Machine-learning estimates, not calculations

When MgWO4(110) [P2/c] deposited on Ba3W2O9(01-12) [R-3c] is calculated with ML-predicted r2SCAN+rVV10, the work of separation is 0.8 J/m^2.
We ran ML-predicted r2SCAN+rVV10 on MoTe2(001) [P21/m] deposited on NbB(010) [Cmcm] and found that its work of separation is 2 J/m^2.
When CuPd(110) on top of Ni2B(112) (CuAl2 type) is calculated with ML-predicted r2SCAN+rVV10 (remark: this method has passed no lab check, and failed one on pairs that react), the work of separation is 3.9 J/m^2.
When Ta3B2(100) [P4/mbm] deposited on Mg(0001) [P63/mmc] is calculated with ML-predicted r2SCAN+rVV10, the work of separation is 2.5 J/m^2.
We ran ML-predicted r2SCAN+rVV10 on Tl(0001) on B-ended ScB2(11−21) (aluminium diboride structure) (remark: this method has passed no lab check, and failed one on pairs that react) and found that its work of separation is 1.4 J/m^2.
We ran ML-predicted r2SCAN+rVV10 on Fm-3m TaN(100) on R-3m MoB2(10-14) and found that its work of separation is 3.2 J/m^2.
When Ag3Sn(100) [Pmmn] deposited on Fe4N(111) [Pm-3m] is calculated with ML-predicted r2SCAN+rVV10, the work of separation is 2.9 J/m^2.
When Ti8C5(01-12) [R-3m] deposited on Ag3Sn(001) [Pmmn] is calculated with ML-predicted r2SCAN+rVV10, the work of separation is 2.3 J/m^2.
We ran ML-predicted r2SCAN+rVV10 on Fm-3m NbC(100) on P-421m BaS3(001) (remark: this method failed a lab check: work of separation) and found that its work of separation is 0.7 J/m^2.
When Be(10-10) [P63/mmc] deposited on Pd2Si(0001) [P-62m] is calculated with ML-predicted r2SCAN+rVV10, the work of separation is 3.4 J/m^2.
When BaAg5(10-10) [P6/mmm] deposited on Co(10-11) [P63/mmc] is calculated with ML-predicted r2SCAN+rVV10, the work of separation is 2.2 J/m^2.
We ran ML-predicted r2SCAN+rVV10 on Ti5Si3(10-10) [P63/mcm] deposited on HfSi2(010) [Cmcm] and found that its work of separation is 4.4 J/m^2.
When Pt2Si(101) [I4/mmm] deposited on Nb3Se4(10-10) [P63/m] is calculated with ML-predicted r2SCAN+rVV10, the work of separation is 1.5 J/m^2.
We ran ML-predicted r2SCAN+rVV10 on YN(100) [Fm-3m] deposited on AgGaTe2(110) [I-42d] and found that its work of separation is 0.6 J/m^2.
When Cu2ZnSiS4(010) [Pmn21] deposited on MgI2(0001) [P-3m1] is calculated with ML-predicted r2SCAN+rVV10, the work of separation is 0.2 J/m^2.
We ran ML-predicted r2SCAN+rVV10 on Ir(111) on MgSiN2(100) (β-NaFeO2 structure) (remark: this method failed its lab check) and found that its work of separation is 2.5 J/m^2.